Rough figures, taken from calculations and perturbed at random.

Modelling the complex formed by aluminum on the gallium site and a native oxygen interstitial (Al_{Ga}–O_{i}) in β-gallium oxide (C2/m) with approximate HSE06 hybrid DFT, one finds that the metastable transition level below conduction band (0/-1) is about 0.41 eV.
Estimated metastable transition level below conduction band (+1/0) for the complex formed by sulfur on the oxygen site and strontium on the hafnium site (S_{O}–Sr_{Hf}) in monoclinic hafnium oxide (approximate HSE06 hybrid DFT): 4.3 eV.
The approximate HSE06 hybrid DFT result for the metastable transition level below conduction band (+2/+1) of the complex formed by aluminum on the silicon site and nitrogen on the oxygen site (Al_{Si}–N_{O}) in hafnon (hafnium silicate) (remark: the host may rearrange around Al_Si–N_O(+2)) is 4.3 eV.
In the case of carbon on the oxygen site (C_{O}) in ordered Hf0.5Zr0.5O2 (Pc, ordered alloy structure), the metastable transition level below conduction band (0/-1) from approximate HSE06 hybrid DFT is about 2.25 eV.
This section concerns the complex formed by gallium on the titanium site and gallium on the titanium site (Ga_{Ti}–Ga_{Ti}) in rutile titanium dioxide (P42/mnm) (remark: sensitive to the host's soft mode; Ga_Ti–Ga_Ti can rearrange into a lower defect), whose metastable transition level below conduction band (0/-1) in approximate HSE06 hybrid DFT is 2.7 eV.
Result for the complex formed by nitrogen on the oxygen site and titanium on the hafnium site (N_{O}–Ti_{Hf}) in monoclinic hafnium oxide, approximate HSE06 hybrid DFT level, metastable transition level below conduction band (+4/+3): 5.27 eV.
Density functional theory with approximate HSE06 hybrid DFT puts the metastable transition level below conduction band (+7/+6) for the complex formed by sulfur on the oxygen site and yttrium on the hafnium site (S_{O}–Y_{Hf}) in monoclinic hafnium oxide (remark: S_O–Y_Hf(+7) may not be converged; a level of S_O–Y_Hf may be missing) at about 4.1 eV.
Modelling the complex formed by gallium on the titanium site and gallium on the titanium site (Ga_{Ti}–Ga_{Ti}) in rutile (titanium dioxide) (remark: sensitive to the host's soft mode; Ga_Ti–Ga_Ti can rearrange into a lower defect) with approximate HSE06 hybrid DFT, one finds that the metastable transition level below conduction band (-1/-2) is about 2.79 eV.
The approximate HSE06 hybrid DFT functional places the metastable transition level below conduction band (+1/0) for the complex formed by a fluorine interstitial and a fluorine interstitial (F_{i}–F_{i}) in 4H-silicon carbide at 2.58 eV.
With the approximate HSE06 hybrid DFT functional, the metastable transition level below conduction band (-1/-2) for F on O's site next to a vacancy of O in HfZrO4 (Pc, an ordered alloy) works out to about 0.17 eV.
